Values estimated by a neural network for materials that may not exist (not simulated directly)

Calculations on MgMoN₂ (space group P3̄m1) (at a temperature of 300 K) with ML-r²SCAN yield a median velocity of the phonons responsible for heat conduction of 4.84 km/s.